compound	symmetry	system	method	remark	result
monoclinic CaBiO₅N	Cm, monoclinic	-	ML-DFT (r2SCAN)	-	static dielectric constant 10.2
K4Ru2OBr10	I4/mmm	-	ML-r2SCAN+rVV10	-	bulk modulus 19.9 GPa
trigonal ThInTlCl₆	P3̄1c, trigonal	(0001) slab	ML-r2SCAN+rVV10	-	ionization potential 6.31 eV
orthorhombic AuAgLa	Pmma, orthorhombic	-	ML-DFT (r2SCAN)	-	bulk modulus 72 GPa
rhombohedral In₃Co₂	R3̄m, rhombohedral	-	ML-DFT (r2SCAN)	-	bulk modulus 87 GPa
orthorhombic InNa₉P₁₄	Pna2₁, orthorhombic	-	ML-hybrid DFT (HSE06)	-	electronic permittivity 5.96
KₓNa₁₋ₓTaO₃ (x = 0.5)/CaSnO₃ interface, (001) orientation, at the in-plane lattice constant of BiScO₃	-	-	an ML model of a dielectric-dependent hybrid+SOC	this method failed a lab check	hole barrier from the first layer into the second 0.65 eV
Si₀.₉₅Ca₀.₀₅O₀.₆₈₈N₀.₈₄₁ glass	-	-	ML-DFT (r2SCAN)	a learned potential made the glass	static dielectric constant 6.98
hexagonal Ru₇Y₂B₃	P6/mmm, hexagonal	-	ML-DFT (r2SCAN)	-	formation energy -0.36 eV per atom
orthorhombic CrAl₂Mn₂O₆	Pnma, orthorhombic	-	ML-hybrid DFT (HSE06)	-	electronic permittivity 3.96
rhombohedral Zr₃Mg₄As₇	R3, rhombohedral	-	ML-DFT (r2SCAN)	-	resistivity at 300 K 64 μΩ cm
As₁₀Ga₁₁S₇₅Se₄ glass	-	-	an ML model of a learned potential	-	density 2.63 g/cm³
monoclinic Sn₃Rh₉Ho₃Ge₂	P2/m, monoclinic	-	ML-DFT (r2SCAN)	-	resistivity at 300 K 34.2 μΩ cm
tetragonal BeLiAs	P4/nmm, tetragonal	-	ML-DFT (r2SCAN)	-	electronic permittivity by r2SCAN 8.3
P6/mmm VB₂ (101̄2)/R3̄m KYS₂ (101̄1) Schottky contact	-	-	ML-r2SCAN+rVV10 with HSE06 band edges	this method failed a lab check	electron barrier 0.69 eV
monoclinic ZnCu₅Ge₆O₁₈	P2/m, monoclinic	-	ML-DFT (r2SCAN)	-	static dielectric constant 7.4
CoNi5	Cmmm	(111) surface	ML-DFT (r2SCAN)	-	surface energy 2.53 J/m²
Mn3O5(OH)	Pnma	-	ML-GW (G₀W₀@r2SCAN)	-	predicted band gap 1.56 eV
triclinic C₁₅H₁₂As₂O₄Tc	P1̄, triclinic	-	ML-r2SCAN+rVV10	-	mean electron effective mass 9.4 electron masses
Cmcm CsCuO (100) on a Pnma Ba₃GeO (010) substrate	-	-	ML-r2SCAN+rVV10	this method failed a lab check	work of separation 0.75 J/m²
monoclinic AgInS₂O₈	C2/m, monoclinic	-	ML-DD-r2SCANH with spin-orbit coupling	-	predicted band gap 6.52 eV
In7SnO12	R-3	(01-12) surface	ML-r2SCAN+rVV10	-	work function 4.24 eV
hexagonal Ti₃H₂Te₃	P6̄2m, hexagonal	-	ML-DFT (r2SCAN)	-	bulk modulus 69 GPa
AlₓGa₁₋ₓN (x = 0.625)/In₀.₀₆₂₅Al₀.₃₁₂₅Ga₀.₆₂₅N interface, (0001) orientation, at the in-plane lattice constant of AlN	-	-	ML-HSE06+SOC	this method failed a lab check	hole barrier from the first layer into the second -0.46 eV